Surrogate-model predictions

crystal, case, method, Eb (energy cost of separating the pair) for (Nb(Hf)-Naᵢ)²⁺ from Nb(Hf)⁺ + Naᵢ⁺ [eV]
monoclinic HfO₂, Nb-Na pair (Nb(Hf)–Naᵢ), ML-predicted HSE06, -0.08